# Estimates from a network trained on simulations for known or invented materials

Hf2Ge(101) contact on LaTaO4(001) | ML-r²SCAN+rVV10 with HSE06 band edges (remark: this method failed a lab check) | Schottky barrier to the conduction band 0.82 eV
Pd(100) contact on P2O5(100) | ML-r²SCAN+rVV10 with HSE06 band edges (remark: this method failed a lab check) | Schottky barrier to the conduction band 1.16 eV
CuAu3(111) contact on ZnO(10-10) | ML-r²SCAN+rVV10 with HSE06 band edges (remark: this method failed a lab check) | Schottky barrier to the conduction band 0.46 eV
Co2Si(001) contact on SrGd2O4(100) | ML-r²SCAN+rVV10 with HSE06 band edges (remark: this method failed a lab check; 4f levels left out) | Schottky barrier to the conduction band 2.41 eV
Pnma Cr3C2(001) on P63/mmc SrAgP(10-10) | ML-r²SCAN+rVV10 with HSE06 band edges (remark: this method failed a lab check) | Schottky barrier to the conduction band 0.89 eV
V2B3(010) contact on AgGaS2(101) | ML-r²SCAN+rVV10 with HSE06 band edges (remark: this method failed a lab check) | Schottky barrier to the conduction band 0.80 eV
Fm-3m PrH2(111) on Fm-3m CdF2(111), fit 3 | ML-r²SCAN+rVV10 with HSE06 band edges (remark: this method failed a lab check; 4f levels left out) | Schottky barrier to the conduction band -0.02 eV
I4/mcm Zr2Ni(110) on P63/mmc LiO(10-12) | ML-r²SCAN+rVV10 with HSE06 band edges (remark: this method failed a lab check) | Schottky barrier to the conduction band 1.42 eV
Be(10-11) contact on MnPS3(001) | ML-r²SCAN+rVV10 with HSE06 band edges (remark: this method failed a lab check) | Schottky barrier to the conduction band 1.14 eV
TaO2(100) contact on RbTbSe2(0001) | ML-r²SCAN+rVV10 with HSE06 band edges (remark: this method failed a lab check; 4f levels left out) | Schottky barrier to the conduction band 2.57 eV
NbRu(101) contact on cubic CuI(110) | ML-r²SCAN+rVV10 with HSE06 band edges (remark: this method failed a lab check) | Schottky barrier to the conduction band 1.25 eV
Pd2Si(10-10) contact on Lu2WO6(001) | ML-r²SCAN+rVV10 with HSE06 band edges (remark: this method failed a lab check) | Schottky barrier to the conduction band 0.85 eV
Pm-3m MgAu(111) on Fm-3m PbS(111), fit 2 | ML-r²SCAN+rVV10 with HSE06 band edges (remark: this method failed a lab check) | Schottky barrier to the conduction band -0.18 eV
NbP(001) contact on CsN3(100) | ML-r²SCAN+rVV10 with HSE06 band edges (remark: this method failed a lab check) | Schottky barrier to the conduction band 1.77 eV
RuO2(100) contact on Mg2SiO4(100) | ML-r²SCAN+rVV10 with HSE06 band edges (remark: this method failed a lab check) | Schottky barrier to the conduction band 4.45 eV
V3Ge(110) contact on WO3(001) | ML-r²SCAN+rVV10 with HSE06 band edges (remark: this method failed a lab check) | Schottky barrier to the conduction band -0.97 eV